Formula	Space group	Functional	Remark	Result
CuK4RbAs2(0001) slab	P63/mmc, #194	ML-r2SCAN+rVV10	-	surface energy σ 0.28 J/m^2
Ni2Al6O11	P-1	ML-r2SCAN+U	-	electron effective mass 18.8 mₑ
HoN(100)/ZnF2(100) interface	-	ML-r2SCAN+rVV10 with HSE06 band edges	4f levels left out	valence band offset ΔEv (positive if lower in ZnF2) 5.41 eV
Rh6Ba2GeAs	R-3m, #166	ML-DFT-r2SCAN	-	formation energy -0.51 eV atom⁻¹